Estimates, from a fitted model

compound | ML-estimated energy gap [electron volts]
RbTeF: 1.69
AsON: 3.57
RbGd₂Ag₃S₅: 2.24
K₃Nb₂FeTe₁₁: 0.61
Tb₃Pr₅O₁₂: 4.20
CsPbBr0.37Cl2.63: 2.85
germanium dichloride (GeCl₂) (#62): 4.11
Ho₃GaCuSe₇: 1.76